- Cs₂UBr₄F₂ [P1̄, no. 2]: ML-HSE06 predicted VBM–CBM gap 3.39 eV
- amorphous 45.3B₂O₃-25.6Al₂O₃-29.1ZnO (mol%): ML-r²SCAN+rVV10 (remark: a learned potential made the glass) mass density ρm 2.84 g/cm^3